Read every value below as a machine-learned estimate of what the stated method would give, not as a calculation or measurement. Some random noise has been added.

Within ML-HSE, the complex binding energy (neutral pair from neutral constituents, energy cost of separating the pair) for the (v<sub>Si</sub> + Ag<sub>i</sub>) complex in zinc-blende Si<sub>0.5</sub>Ge<sub>0.5</sub> (No. 216, an ordered alloy) comes to 3.7 eV.
Note on the defect in diamond cubic Si (Fd-3m) made by adding a single Ta interstitial to the AsV cluster: trapping energy (energy released when the neutral cluster binds one more neutral interstitial) with ML-HSE is 3.0 eV.
Density functional theory with ML-HSE puts the cumulative binding energy for a vacancy decorated with three B and one In on adjacent substitutional sites in diamond cubic Si (remark: all defects neutral) at 3.21 eV.
With the ML-HSE functional, the pairing energy (neutral defects, positive = bound) for the (N(Si) + Zr(Si)) complex in diamond cubic silicon works out to 2.1 eV.
This section concerns Br on Si's site next to Mn on Si's site in diamond cubic Si (Fd-3m), whose binding energy (positive if they attract) (between neutral defects) in ML-HSE is 2.4 eV.
Our ML-HSE estimate of the interstitial trapping energy (energy before capture minus energy after, neutral charge states throughout) for a single Nb interstitial bound to a dopant-vacancy complex of composition Se3V in α-germanium is about 2.08 eV.
Note on a defect pair of a substitutional Sb dopant and Li at an interstitial site in Ge: Eb for neutral pair from neutral constituents (isolated defects minus complex) with ML-HSE is 0.7 eV.
Result for the lithium-silver pair (Li_i–Ag_Si) in Si-I, ML-HSE level, binding energy for neutral pair from neutral constituents (positive = bound): 1.1 eV.
The ML-HSE value of the capture energy (drop in energy on adding one neutral interstitial to the neutral cluster) for the F interstitial attached to a vacant site bordered by three In in substitutional positions in diamond-cubic Ge is 2.0 eV.
If you need the binding energy for neutral pair from neutral constituents (energy cost of separating the pair) for the (Pt_i–Al_i) defect complex in Si-I, ML-HSE gives 0.91 eV.
What does ML-HSE give for the binding energy (energy cost of separating the pair) for neutral pair from neutral constituents of the V_Si–Wᵢ complex in diamond cubic Si (Fd3̄m, cubic)? about 2.7 eV.
Next is a nearest-neighbor Cr(Ge)–Au(i) pair in zinc-blende SiGe (an ordered alloy), where ML-HSE puts the binding energy of the complex (neutral pair from neutral constituents, positive means attraction) at 1.5 eV.
When Si-site Au paired with Ge-site Nb in zincblende SiGe (an ordered alloy) is treated with ML-HSE, the binding energy of the complex (neutral pair from neutral constituents, > 0 is attractive) is 1.6 eV.
For the binding energy Eb (isolated defects minus complex) for neutral pair from neutral constituents of a Se_Ge-Ti_i pair in diamond-cubic germanium, ML-HSE yields 1.57 eV.
